Estimated by a model fitted to DFT

We ran surrogate r2SCAN on silicon-vacancy-assisted migration of silicon-site fluorine in 4H-SiC (charge state 0) and found that its migration barrier is 6.02 eV.
We ran ML-r2SCAN on Teᵢ diffusion in zircon-type HfSiO₄ (charge state +2) and found that its migration barrier is 0.94 eV.
When Mnᵢ diffusion in anatase TiO₂ (charge state +4) is calculated with ML-r2SCAN, the migration barrier is 1.16 eV.
When Ge migration by the interstitial mechanism in GaP [F-43m] (zinc-blende, charge +2) is calculated with ML-predicted HSE06, the migration barrier is 1.41 eV.
We ran ML-estimated r2SCAN on Se migration by the vacancy mechanism in TiN [Fm-3m] (rock-salt, on N's site, paired with a vacancy of N) and found that its migration barrier is 3.67 eV.
We ran surrogate HSE06 on Sbᵢ diffusion in fluorite-type CaF₂ (charge state +3) and found that its migration barrier is 2.11 eV.
When Sbᵢ diffusion in rhombohedral TaLiO₃ (charge state -1) is calculated with ML-r2SCAN, the migration barrier is 0.73 eV.
We ran ML-r2SCAN on Zrᵢ diffusion in bixbyite Sc₂O₃ (charge state +2) and found that its migration barrier is 2.06 eV.
When Snᵢ diffusion in Ge (charge state +1) is calculated with ML-estimated r2SCAN, the migration barrier is 1.06 eV.
When Gaᵢ diffusion in α-quartz SiO₂ (charge state +1) is calculated with ML-r2SCAN, the migration barrier is 0.28 eV.
When Cᵢ diffusion in polar orthorhombic HfO₂ (charge state 0) is calculated with estimated r2SCAN, the migration barrier is 1.28 eV.
We ran surrogate r2SCAN on Taᵢ diffusion in GaSb (charge state +1) and found that its migration barrier is 1.46 eV.